Crystal & Space group & System & Functional & Remark & Result \\
\hline
I4/mmm La$_{2}$O$_{2}$Te(103)/R-3m LiRhO$_{2}$(10-14) interface & - & - & ML-r2SCAN+rVV10 with HSE06 band edges & - & valence band discontinuity ΔE$_{v}$ (positive if higher in La$_{2}$O$_{2}$Te) 0.89 eV \\
amorphous Hf$_{0.9}$Er$_{0.1}$O$_{1.19}$N$_{0.51}$ on a 4H-SiC substrate & - & - & ML-r2SCAN with hybrid band edges & a learned potential made the glass; this method failed a lab check; 4f levels left out & conduction band discontinuity ΔE$_{c}$ (positive if higher in Hf$_{0.9}$Er$_{0.1}$O$_{1.19}$N$_{0.51}$) 0.14 eV \\
CaLaMgTaO$_{6}$ & R3, No. 146 & substitutional Cl on the O site & ML-r2SCAN with HSE06 band edges & further charges may be stable & (+1/0) thermodynamic transition level above the valence band edge 4.97 eV \\
Mo with K in solid solution (750 K) & - & - & ML-r2SCAN & - & Gibbs free energy of grain boundary segregation -2.26 eV \\
AlP/In$_{0.5}$Al$_{0.5}$As$_{0.5}$P$_{0.5}$ heterojunction grown on In$_{0.125}$Al$_{0.875}$As(001) & - & - & ML-HSE06 + spin-orbit coupling & this method failed a lab check & valence band discontinuity ΔE$_{v}$ (positive if higher in AlP) -0.35 eV \\
CoAl/InP(001) stack & - & - & ML-r2SCAN with HSE06 band edges & this method failed a lab check & n-type barrier height 0.31 eV \\
Ca$_{4}$Re$_{3}$Bi$_{4}$ClO$_{24}$ & P-1, No. 2 & - & ML-r2SCAN & - & conduction-band effective mass 3.2 m₀ \\
Cs$_{3}$Y$_{2}$ScS$_{6}$ & C2/m, No. 12 & - & ML-r2SCAN+rVV10 & - & estimated energy gap 2.31 eV \\